formula; space group; functional; predicted band gap [eV]
monoclinic Cl6K2Na3Tl; C2/m; an ML model of an optimally tuned hybrid with spin-orbit coupling; 6.12